Machine-learning estimates, not calculations

monoclinic HfO2 (space group P21/c), In on Hf's site next to interstitial Na; surrogate HSE06 hybrid DFT; association energy ((In_Hf–Na_i)[+] from In_Hf[0] + Na_i[+], isolated defects minus complex) 0.27 eV
zinc-blende SiC, Fe-Be pair (Fe_i–Be_Si); ML-predicted HSE06 hybrid DFT (remark: shallow levels aren't counted); (+/0) thermodynamic transition level above the valence band edge 0.75 eV